Surrogate-model predictions

Calculations on Ir(111)/orthorhombic perovskite-structured CaZrO3(001) with ML-r2SCAN+rVV10 (remark: this method failed a lab check: a work of adhesion's change between two substrates) yield a work of separation of 1.55 J/m².
Calculations on orthorhombic AlGaN2(110) [wurtzite (10-10)] deposited on rhombohedral CuInO2(01-12) with ML-r2SCAN+rVV10 yield a work of separation of 1.76 J/m².
With ML-r2SCAN+rVV10, we obtain for cubic MgAu(110) deposited on tetragonal Si3Ge(112) [diamond structure (110)] (remark: this method failed a lab check: work of separation) a work of separation of 2.04 J/m².
With ML-r2SCAN+rVV10, we obtain for P4/mmm TiAl(001) on P4/nmm LaCuOS(102) (remark: this method failed a lab check: work of separation) a work of separation of 2.45 J/m².
Calculations on Im-3m Li(111) on Pm-3m Ti3AlC(100) with ML-r2SCAN+rVV10 yield a work of separation of 1.73 J/m².
Calculations on C15 HfMo2(100) deposited on orthorhombic HfSi(210) with ML-r2SCAN+rVV10 yield a work of separation of 4.54 J/m².
With ML-r2SCAN+rVV10, we obtain for I4/mmm NbPd3(001) on Pnma Nb2C(100) a work of separation of 4.11 J/m².
With ML-r2SCAN+rVV10, we obtain for orthorhombic Ir2Si(001) deposited on orthorhombic Sr2Ge(100) (remark: this method failed a lab check: work of separation) a work of separation of 2.05 J/m².
Calculations on cubic TiW(110) [bcc (110)] deposited on orthorhombic TiGe2(010) with ML-r2SCAN+rVV10 yield a work of separation of 3.37 J/m².
With ML-r2SCAN+rVV10, we obtain for cubic CdS(110) deposited on rhombohedral LiCoO2(10-14) a work of separation of 0.84 J/m².
Calculations on orthorhombic PtGe(101) deposited on hexagonal C(0001) with ML-r2SCAN+rVV10 yield a work of separation of 0.38 J/m².
With ML-r2SCAN+rVV10, we obtain for 1T'-MoTe2(001) deposited on fcc Ni(110) a work of separation of 1.76 J/m².